Estimated by a model fitted to DFT

baddeleyite (zirconia), $\mathrm{Lu_{Zr}}$–$\mathrm{Sc_{Zr}}$ by ML-estimated HSE06 hybrid DFT (remark: shallow levels aren't counted) → (-2/0) charge transition level above the VBM 1.13 eV